Provenance: each value below was estimated by a machine-learned model emulating the named method, and none was calculated or measured. Some random noise has been added.

The predicted relaxed separation energy per unit area for the interface between Ca(111) and C-ended WC(0001) (tungsten carbide structure) containing Cl at 1.14 monolayer coverage (remark: not checked against measurements), using ML-r2SCAN, is about 4.27 J/m2.
For an interface holding S impurities at 1.3e15 cm⁻² between Sn(100) and α-MoB-type MoB(110) (remark: this method has passed no lab check, and failed one on pairs that react), the ML-r2SCAN+rVV10 work of separation after relaxation is 1.27 J/m².
Modelling Ru(0001) on TaN(11-20) (ε-TaN structure) with a sheet density of 6.7e14 Si atoms per cm² where the two meet (remark: not checked against measurements) with ML-r2SCAN, one finds that the relaxed separation work is about 1.7 J/m2.
With exchange and correlation described by ML-r2SCAN+rVV10, the film-substrate work of separation (including relaxation, with the impurity remaining on the surface where it is more stable) for the Cd(0001)/FeSi-type CoSi(110) interface with 12.3 atoms of S per square nanometre (remark: this method has passed no lab check, and failed one on pairs that react) is about 1.0 J/m².
This section concerns an extra Hf atom between lattice sites at the junction of ScPd3 and Si(111) (remark: an idealized interface), whose bulk-to-interface segregation energy in ML-r2SCAN is about -3.6 eV.
For a system consisting of the first-neighbour pair formed by the Se-on-O substitution and an extra Zn atom between lattice sites in bixbyite Sc2O3, the ML-HSE06 binding energy (drop in energy from two distant neutral defects to one neutral pair) is 0.5 eV.
Density functional theory with ML-r2SCAN puts the relaxed separation work (lower of the values for leaving the impurity on the film or on the substrate) for Ce(001) in contact with anti-CdI2-type Ta2C(01-11) across an interface containing 4.8e14 Mn atoms per square centimetre (remark: not checked against measurements) at about 3.2 J/m².
For the defect-defect binding energy of the Te_O substitutional defect paired with Ta on the Ge sublattice at nearest-neighbour distance in quartz-type GeO2 (remark: all defects neutral), ML-HSE06 yields -1.10 eV.
Going by ML-r2SCAN, the interface segregation energy (lowest-energy interface site minus semiconductor bulk site) for the Bi-on-Ge substitution at the boundary between Ge(110) and a film of V3Pd (remark: an idealized interface) should be about -1.9 eV.
For the relaxed adhesion energy (work per area to split the interface, minimized over which surface keeps the impurity) of Rh(111) on rutile-type TiO2(101) with 8.0e14 N atoms per square centimetre trapped beneath the film (remark: not checked against measurements), ML-r2SCAN yields about 0.0 J/m2.
Density functional theory with ML-HSE06 puts the pair binding energy (energy of the isolated neutral defects minus that of the neutral pair) for the nearest-neighbour configuration of a single N atom replacing Ge and the H_i defect in SiGe (F-43m) at 2.8 eV.
Going by ML-r2SCAN, the separation energy per unit area (after relaxation, impurity kept on the side that minimizes the energy) for Bi(0001) bonded to tetragonal zirconia-type ZrO2(101) with Cl impurities at 1.2e15 cm⁻² in between (remark: not checked against measurements) should be about 0.1 J/m2.
Next is the Li_i defect with the Co-on-Be substitution as its nearest neighbour in BeO, where ML-HSE06 puts the defect binding energy (pair and separate parts all uncharged, positive means bound) at 1.56 eV.
Checked the ML-HSE06 pair stabilization energy (energy saved by combining two neutral defects into a neutral complex) for F at a site normally held by Si next to an interstitial Cu atom in Si (Fd-3m) and got 2.3 eV.
With the ML-HSE06 functional, the binding energy (energy released when two neutral defects form a neutral pair) for the Co_i defect and a single Cd atom replacing Y on neighbouring sites in Y2O3 works out to 5.0 eV.
